ML-r²SCAN+D4 gives Zr4MgCaBa2O12 (P-1, no. 2) a static permittivity of 29.5. ML-r²SCAN predicts that Ca5Li20P4N6 (P63/m, no. 176) has a static permittivity of 15.5.